Machine-learning estimates, not calculations

{"compound": "P4/mmm TiAl(101)/P4₂/mnm MoO₂(001)", "method": "surrogate r2SCAN+rVV10", "work of separation [J/m²]": 3.23}
{"compound": "Pm3̄n Nb₃Sn(110)/Pm3̄m Ba₃SnO(110)", "method": "surrogate r2SCAN+rVV10", "work of separation [J/m²]": 1.59}
{"compound": "Pnma CuSbS₂(001)/Pnma NdRhO₃(001)", "method": "surrogate r2SCAN+rVV10", "work of separation [J/m²]": 1.51}
{"compound": "R3̄m RbLuS₂(101̄4)/I4/mmm Pr₂O₂Te(103)", "method": "surrogate r2SCAN+rVV10", "work of separation [J/m²]": 0.99}
{"compound": "interface between Ta(110) and O-terminated delafossite-type PdCoO₂(0001)", "method": "surrogate r2SCAN+rVV10", "remark": "this method has passed no lab check, and failed one on pairs that react", "work of separation [J/m²]": 5.41}
{"compound": "P4₂/mnm MoO₂(001)/P4/mmm K₂PtCl₄(201)", "method": "surrogate r2SCAN+rVV10", "remark": "this method failed a lab check: work of separation", "work of separation [J/m²]": 0.59}
{"compound": "I-42d ZnSnP2(110) on P-4m2 HgCdTe2(100) [zincblende (110)]", "method": "surrogate r2SCAN+rVV10", "work of separation [J/m²]": 0.58}
{"compound": "Pnma Ir3Si4(100) on Fm-3m ScS(100)", "method": "surrogate r2SCAN+rVV10", "work of separation [J/m²]": 1.94}
{"compound": "Fm3̄m Al(110)/Pnma PtGe(001)", "method": "surrogate r2SCAN+rVV10", "work of separation [J/m²]": 2.21}
{"compound": "Cmcm HfGe₂(001)/P3̄m1 Ag₂F(101̄0)", "method": "surrogate r2SCAN+rVV10", "work of separation [J/m²]": 1.86}
{"compound": "interface between K(110) and orthorhombic perovskite-type LaGaO₃(010)", "method": "surrogate r2SCAN+rVV10", "remark": "this method failed a lab check: a work of adhesion's change between two substrates", "work of separation [J/m²]": 1.69}
{"compound": "P4/mmm MnIr(112)/Cmcm V₂B₃(010)", "method": "surrogate r2SCAN+rVV10", "work of separation [J/m²]": 4.77}